Pb2Nb(PO4)(P2O7) [P21/c] by ML-r²SCAN+U => formation energy from the elements -2.40 eV/atom
MgHg3Te4 [I-42m], Mg_i by ML-DD-RSH-CAM (remark: further charges may be stable) => (0/+) CTL above the VBM 0.95 eV